Surrogate-model predictions

cubic Pb(100) on top of cubic Li2S(110) / estimated r²SCAN+rVV10 (remark: this method failed a lab check: work of separation) / interfacial work of separation: 0.4 J/m²
orthorhombic MoP2(021) on top of tetragonal CoPt(001) / estimated r²SCAN+rVV10 / interfacial work of separation: 3.7 J/m²
Fm-3m TiC(100) on P213 CoSi(100) / estimated r²SCAN+rVV10 / interfacial work of separation: 3.4 J/m²
tetragonal Mo2N(001) on top of orthorhombic PtO2(100) / estimated r²SCAN+rVV10 (remark: this method failed a lab check: work of separation) / interfacial work of separation: 4.2 J/m²
Pm-3m TmTl(110) on P-3m1 CaCd2As2(0001) / estimated r²SCAN+rVV10 (remark: this method failed a lab check: work of separation) / interfacial work of separation: 1.4 J/m²
cubic CoAl(110) on top of orthorhombic ScGe(001) / estimated r²SCAN+rVV10 / interfacial work of separation: 2.8 J/m²
Immm Ti3B4(001) on Pnnm CuSe2(001) / estimated r²SCAN+rVV10 / interfacial work of separation: 3.2 J/m²
tetragonal ZnF2(100) on top of cubic GaSb(100) / estimated r²SCAN+rVV10 / interfacial work of separation: 0.4 J/m²
film of Cu3Au(111) on tetragonal zirconia-type HfO2(001) / estimated r²SCAN+rVV10 (remark: this method failed a lab check: a work of adhesion's change between two substrates) / interfacial work of separation: 0.8 J/m²
Pnma SrRuO3(100) on P63/mmc Hf(10-11) / estimated r²SCAN+rVV10 / interfacial work of separation: 4.5 J/m²
hexagonal BaAg5(0001) on top of hexagonal K3P(10-10) / estimated r²SCAN+rVV10 (remark: this method failed a lab check: work of separation) / interfacial work of separation: 0.8 J/m²
cubic Y2C3(110) on top of cubic ZnSe(110) / estimated r²SCAN+rVV10 (remark: this method failed a lab check: work of separation) / interfacial work of separation: 1.7 J/m²
hexagonal CdS(10-10) on top of rhombohedral RbDyS2(0001) / estimated r²SCAN+rVV10 / interfacial work of separation: 0.3 J/m²
hexagonal Sc5Ge3(10-10) on top of cubic Mo(111) / estimated r²SCAN+rVV10 / interfacial work of separation: 3.6 J/m²
cubic NdTe(100) on top of hexagonal TaS2(0001) / estimated r²SCAN+rVV10 / interfacial work of separation: 1.4 J/m²
hexagonal La(0001) on top of triclinic HfZrO4(101) [baddeleyite (-101)] / estimated r²SCAN+rVV10 (remark: this method failed a lab check: work of separation) / interfacial work of separation: 1.8 J/m²